Estimates for ideal, clean interfaces

Calculations on Pm-3m PdCu3(100) on I4/mcm Ta2B(001) with ML-r2SCAN+rVV10 yield a work of separation per unit area of 4.68 J m-2. With ML-r2SCAN+rVV10, we obtain for I4₁md niobium arsenide (101) deposited on C2/m Ni₃Sn₄(001) a work of separation per unit area of 2.19 J m-2. Calculations on Fm3̄m palladium(100) deposited on Pca2₁ Bi₂MoO₆(100) with ML-r2SCAN+rVV10 (remark: this method failed a lab check: work of separation) yield a work of separation per unit area of 1.3 J m-2. With ML-r2SCAN+rVV10, we obtain for Pm3̄n Mo₃Ge(111) deposited on Fd3̄m NdMg₂(111) a work of separation per unit area of 3.11 J m-2. Calculations on Fm3̄m lanthanum(100) deposited on Pbcn FeAl₃Si₂(001) with ML-r2SCAN+rVV10 yield a work of separation per unit area of 3 J m-2. Calculations on I4̄ Zr₃Te(110) deposited on Pnma lanthanum gallate (001) with ML-r2SCAN+rVV10 (remark: this method failed a lab check: work of separation) yield a work of separation per unit area of 3.09 J m-2. With ML-r2SCAN+rVV10, we obtain for R3̄m RbTbSe₂(101̄1) deposited on Pna2₁ magnesium germanium nitride (100) a work of separation per unit area of 0.67 J m-2. With ML-r2SCAN+rVV10, we obtain for P-3m1 BaMg2Sb2(0001) on P63/mmc SrIn2P2(0001) a work of separation per unit area of 1.04 J m-2.